ML-DFT-HSE06 predicts that a F substitutional on S (F<sub>S</sub>) in orthorhombic calcium lanthanum sulfide CaLa<sub>2</sub>S<sub>4</sub> (Pnma) (remark: further charges may be stable) has a transition level above valence band (0/-1) of 2.9 eV.

ML-r2SCAN+rVV10 with HSE06 band edges predicts that In on Ra's site in RaIn2Se4 (Fddd) (remark: further charges may be stable) has a transition level above valence band (0/-1) of 1.3 eV.

ML-r2SCAN+rVV10 with HSE06 band edges predicts that a Mg substitutional on Al (Mg<sub>Al</sub>) in hexagonal aluminum phosphide AlP (P6<sub>3</sub>mc) (remark: further charges may be stable) has a transition level above valence band (0/-1) of 0.2 eV.

ML-DFT-HSE06 predicts that an As substitutional on Te (As<sub>Te</sub>) in tetragonal ordered ZnTe<sub>0.5</sub>S<sub>0.5</sub> (I-42d) (remark: further charges may be stable) has a transition level above valence band (0/-1) of 0.3 eV.

ML-r2SCAN+rVV10 with HSE06 band edges gives a Hf substitutional on Al (Hf<sub>Al</sub>) in tetragonal Al<sub>2</sub>SSe<sub>2</sub> (I4<sub>1</sub>md) (remark: further charges may be stable) a transition level above valence band (0/-1) of 3.1 eV.

ML-DD-RSH-CAM predicts that a Co substitutional on Al (Co<sub>Al</sub>) in monoclinic Ag<sub>2</sub>Al<sub>2</sub>SSe<sub>3</sub> (C2) (remark: further charges may be stable) has a transition level above valence band (0/-1) of 0.6 eV.

ML-r2SCAN+rVV10 with HSE06 band edges gives Al on Te's site in KAlInCuSnTe4 (P3) (remark: further charges may be stable) a transition level above valence band (0/-1) of 0.6 eV.

ML-DFT-HSE06 predicts that Li on Ca's site in Ca2NF (Fd-3m) (remark: further charges may be stable) has a transition level above valence band (0/-1) of 0.7 eV.